Task: estimate the ML-r2SCAN+rVV10 with HSE06 band edges result for NiSi (011) on cubic C (111) (remark: this method failed a lab check).
Answer: Schottky barrier to the conduction band 4.3 eV

Q: What does ML-RPBE give for the SnAg4Sr (1 0 0) surface in F-43m?
A: The hydrogen adsorption energy calculated with the RPBE functional is 0.0 eV.

Task: estimate the ML-HSE06 hybrid DFT result for the ZrSmO2N (0 1 0) surface in Pmn2_1 (from the bulk band edges) (remark: 4f levels left out).
Answer: VBM depth below vacuum 5.6 eV

Task: estimate the ML-r2SCAN+rVV10 result for SnSe2 (0001) covered by NaCl (100) (remark: this method failed a lab check).
Answer: work of separation (WoS) 0.2 J m⁻²

Task: estimate the ML-DFT (PBEsol) result for the Zn4Nb3 (1 0 2) surface in Pnma.
Answer: specific surface energy 2.2 J m⁻²

Q: What does ML-HSE06 + spin-orbit coupling give for the Ge0.5Si0.5–Ge0.3125Si0.6875 heterointerface (substrate: GaAs(110)) (remark: this method failed a lab check)?
A: The hole barrier from Si0.5Ge0.5 into Si0.6875Ge0.3125 is 0.1 eV.

Task: estimate the ML-r2SCAN with HSE06 band edges result for the WRh3–Si (110) interface, with Bi segregation (remark: this method failed a lab check).
Answer: Schottky barrier to the conduction band 0.6 eV

Q: What does ML-r2SCAN meta-GGA give for amorphous Si43La37Ti20 oxynitride with 33% N (remark: a learned potential made the glass)?
A: The predicted band gap (tail states included) is 2.5 eV.

Task: estimate the ML-DD-RSH-CAM result for K on Ba's site in Ba8Al10O5(BO3)12 in P-1 (remark: further charges may be stable).
Answer: acceptor level (0/−) above Ev 2.8 eV

Task: estimate the ML-HSE06 + spin-orbit coupling result for the In0.125Al0.875As0.75P0.25–Ga0.375Al0.625P heterointerface (substrate: GaAs(001)) (remark: this method failed a lab check).
Answer: hole barrier from In0.125Al0.875As0.75P0.25 into Al0.625Ga0.375P 0.1 eV

Task: estimate the ML model of a dielectric-dependent hybrid + spin-orbit coupling result for the β-Ga1.75In0.25O3–β-Ga0.5Al1.5O3 heterointerface (substrate: β-Al0.5Ga1.5O3(001)) (remark: this method failed a lab check).
Answer: electron barrier from β-In0.25Ga1.75O3 into β-Al1.5Ga0.5O3 1.5 eV

Task: estimate the ML-r2SCAN meta-GGA result for the C6H7ClO4S (0 1 0) surface in P2_12_12_1 (from the bulk band edges).
Answer: VBM depth below vacuum 6.6 eV

Q: What does ML-r2SCAN+rVV10 give for Hf (0001) on an α-cristobalite-structured SiO2 (101) substrate (remark: this method failed a lab check)?
A: The interfacial cleavage energy is 0.6 J m⁻².

Task: estimate the ML-r2SCAN+rVV10 with HSE06 band edges result for a CaCN2 (01-12)/Zn3P2 (100) junction.
Answer: hole barrier from CaCN2 into Zn3P2 -2.3 eV

Q: What does ML-r2SCAN meta-GGA give for the Zr3Ti6As (20-21) surface in P6_3/mcm?
A: The specific surface energy is 1.9 J m⁻².

Task: estimate the ML-r2SCAN meta-GGA result for the largely disordered Pt3Sr–a-Al2O3 interface, interfacial oxygen 2 nm⁻² (remark: a learned potential made the glass).
Answer: unrelaxed work of separation 2.4 J m⁻²

Task: estimate the ML-r2SCAN+rVV10 result for cubic C (111) covered by TaNi3 (001) (remark: this method failed a lab check).
Answer: work of separation (WoS) 5.9 J m⁻²

Q: What does ML-r2SCAN with HSE06 band edges give for the MnSi–H-terminated diamond (111) interface (remark: this method failed a lab check)?
A: The Schottky barrier to the conduction band is 4.9 eV.

Task: estimate the ML-r2SCAN meta-GGA result for the (10-10) surface of NaBr in P63mc.
Answer: VBM depth below vacuum 6.8 eV

Q: What does ML-r2SCAN+rVV10 give for BiZnBa2Sb in Cmc2_1?
A: The K0 is 32 GPa.

Task: estimate the ML model of a learned potential result for amorphous Mg0.64Si0.31Y0.05O0.971N0.243.
Answer: mass density 3.0 g cm⁻³

Q: What does ML-r2SCAN meta-GGA give for GaSn4Pd in C2/c?
A: The free-carrier plasma frequency is 5.0 eV.

Q: What does ML-RPBE give for the (10-10) surface of Ag3Al7 in P-3?
A: The oxygen adsorption energy calculated with the RPBE functional is -1.5 eV.

Q: What does ML-r2SCAN meta-GGA give for the Zr3Nb–a-ZrO2 interface (remark: a learned potential made the glass)?
A: The unrelaxed work of separation is 4.1 J m⁻².

Q: What does ML-HSE06 + spin-orbit coupling give for the MgS0.4375Se0.4375Te0.125–In0.6875Al0.3125As0.1875P0.8125 heterointerface (substrate: InP(001)) (remark: this method failed a lab check)?
A: The hole barrier from MgS0.4375Se0.4375Te0.125 into In0.6875Al0.3125As0.1875P0.8125 is -1.0 eV.

Task: estimate the ML-r2SCAN+rVV10 result for the Sn2Mg3P4Se (1 0 3) surface in F222.
Answer: VBM depth below vacuum 5.5 eV

Q: What does ML-r2SCAN meta-GGA give for the (001) surface of FeTaO2F in P4/mmm?
A: The E_vac − EF is 4.0 eV.

Q: What does ML-r2SCAN with HSE06 band edges give for an O interstitial in PdMgLa2O6 in P2_1/c (in the growth environment that most promotes this defect) (remark: further charges may be stable)?
A: The E_form (EF at midgap) is 3.1 eV.

Task: estimate the ML-r2SCAN+rVV10 result for amorphous P44Sb56 (remark: a learned potential made the glass).
Answer: elastic modulus 33 GPa

Task: estimate the ML-HSE06 + spin-orbit coupling result for the In0.0625Al0.0625Ga0.875P–AlP0.875As0.125 heterointerface (substrate: GaP(001)) (remark: this method failed a lab check).
Answer: hole barrier from In0.0625Al0.0625Ga0.875P into AlAs0.125P0.875 0.5 eV

Q: What does ML-r2SCAN meta-GGA give for Mo2TaHf in Fm-3m?
A: The predicted band-gap energy is 0.0 eV.

Q: What does ML-r2SCAN meta-GGA give for a neutral Si vacancy in BaGeSi3O9 in P-6c2 (Si-rich)?
A: The defect formation energy is 13.3 eV.